Estimates for ideal, clean interfaces

Task: estimate the ML-r2SCAN+rVV10 result for NiAl(110) (Pm-3m) on top of LaSn3(110) (Pm-3m).
Answer: work of separation 1.7 J m⁻²

Task: estimate the ML-r2SCAN+rVV10 result for Fm-3m Ni(111) on I4/mmm PbF4(001) (remark: this method failed a lab check: work of separation).
Answer: work of separation 1.7 J m⁻²

Q: What does ML-r2SCAN+rVV10 give for SrHg(100) (Pm-3m) on top of Cs(100) (Im-3m)?
A: The work of separation is 0.66 J m⁻².

Q: What does ML-r2SCAN+rVV10 give for FeAl6(100) (Cmcm) on top of TiB2(10-12) (P6/mmm)?
A: The work of separation is 3.39 J m⁻².

Task: estimate the ML-r2SCAN+rVV10 result for PtAl(100) (P213) on top of W5Si3(100) (I4/mcm).
Answer: work of separation 3.1 J m⁻²

Q: What does ML-r2SCAN+rVV10 give for KNbO3(100) (Amm2) on top of Bi2Al4O9(001) (Pbam)?
A: The work of separation is 0.46 J m⁻².

Q: What does ML-r2SCAN+rVV10 give for TiTe2(0001) (P-3m1) on top of CuPN2(110) (I-42d) (remark: this method failed a lab check: work of separation)?
A: The work of separation is 0.49 J m⁻².

Task: estimate the ML-r2SCAN+rVV10 result for Co2Al9(101) (P21/c) on top of Mo3Si(111) (Pm-3n).
Answer: work of separation 4.32 J m⁻²

Task: estimate the ML-r2SCAN+rVV10 result for ScRh3(111) (Pm-3m) on top of Si(110) (Fd-3m) (remark: this method failed a lab check: work of separation).
Answer: work of separation 3.93 J m⁻²

Q: What does ML-r2SCAN+rVV10 give for Pnma PrScO3(001) on I-42d ZnSnP2(110)?
A: The work of separation is 1.25 J m⁻².

Q: What does ML-r2SCAN+rVV10 give for Ti5Si3(0001) (P63/mcm) on top of Na3P(0001) (P63/mmc) (remark: this method failed a lab check: work of separation)?
A: The work of separation is 1.34 J m⁻².

Task: estimate the ML-r2SCAN+rVV10 result for Cmcm ZrSi2(001) on Pnma CuSbS2(100) (remark: this method failed a lab check: work of separation).
Answer: work of separation 1.47 J m⁻²

Task: estimate the ML-r2SCAN+rVV10 result for ScRh3(111) (Pm-3m) on top of Mg(0001) (P63/mmc).
Answer: work of separation 2.76 J m⁻²

Q: What does ML-r2SCAN+rVV10 give for Pt3Ge2(001) (Pnma) on top of V(110) (Im-3m)?
A: The work of separation is 4.15 J m⁻².

Q: What does ML-r2SCAN+rVV10 give for Pm-3m ScPt(110) on P-3m1 Mg3Sb2(10-11) (remark: this method failed a lab check: work of separation)?
A: The work of separation is 1.4 J m⁻².

Q: What does ML-r2SCAN+rVV10 give for Pm-3m NdCd(111) on P63/mmc Cd(0001)?
A: The work of separation is 1.59 J m⁻².

Q: What does ML-r2SCAN+rVV10 give for the Ag(001)–MoSi-terminated A15-type Mo3Si(001) interface (remark: this method has passed no lab check, and failed one on pairs that react)?
A: The work of separation is 2.31 J m⁻².

Task: estimate the ML-r2SCAN+rVV10 result for I41/a CaMoO4(001) on F-43m ZnS(110).
Answer: work of separation 0.41 J m⁻²

Task: estimate the ML-r2SCAN+rVV10 result for SrPd2(111) (Fd-3m) on top of YH2(111) (Fm-3m).
Answer: work of separation 1.48 J m⁻²

Q: What does ML-r2SCAN+rVV10 give for NbSe2(0001) (P63/mmc) on top of NiS(02-21) (R3m)?
A: The work of separation is 0.55 J m⁻².

Task: estimate the ML-r2SCAN+rVV10 result for I4/mmm Th2N2Te(101) on F-43m BeTe(111)A.
Answer: work of separation 1.05 J m⁻²

Task: estimate the ML-r2SCAN+rVV10 result for the CuAu(101)–Zr-terminated orthorhombic perovskite-type SrZrO3(010) interface (remark: this method failed a lab check: a work of adhesion's change between two substrates).
Answer: work of separation 1.08 J m⁻²

Task: estimate the ML-r2SCAN+rVV10 result for Ir2Si(010) (Pnma) on top of NbRh3(100) (Pm-3m).
Answer: work of separation 5.33 J m⁻²

Task: estimate the ML-r2SCAN+rVV10 result for ZrB12(100) (Fm-3m) on top of BaSb2O6(10-12) (P-31m) (remark: this method failed a lab check: work of separation).
Answer: work of separation 2.17 J m⁻²

Q: What does ML-r2SCAN+rVV10 give for Mo2N(001) (I41/amd) on top of LaOF(001) (P4/nmm) (remark: this method failed a lab check: work of separation)?
A: The work of separation is 1.16 J m⁻².

Task: estimate the ML-r2SCAN+rVV10 result for LaSF(101) (P4/nmm) on top of Sr3Ti2O7(001) (I4/mmm).
Answer: work of separation 0.63 J m⁻²

Q: What does ML-r2SCAN+rVV10 give for Mg(10-11) (P63/mmc) on top of BaPd(111) (Cmcm)?
A: The work of separation is 1.47 J m⁻².

Q: What does ML-r2SCAN+rVV10 give for YAg(111) (Pm-3m) on top of Al5C3N(0001) (P63/mmc) (remark: this method failed a lab check: work of separation)?
A: The work of separation is 1.43 J m⁻².

Q: What does ML-r2SCAN+rVV10 give for NbIr3(110) (Pm-3m) on top of MnAl(201) (P4/mmm)?
A: The work of separation is 5.11 J m⁻².

Task: estimate the ML-r2SCAN+rVV10 result for the Ni(111)–antifluorite-type Na2O(110) interface (remark: this method failed a lab check: a work of adhesion's change between two substrates).
Answer: work of separation 1.3 J m⁻²

Q: What does ML-r2SCAN+rVV10 give for Pt(100) (Fm-3m) on top of MnPd(101) (P4/mmm)?
A: The work of separation is 4.4 J m⁻².

Q: What does ML-r2SCAN+rVV10 give for Nb5B6(010) (Cmmm) on top of CaWO4(001) (I41/a) (remark: this method failed a lab check: work of separation)?
A: The work of separation is 1.85 J m⁻².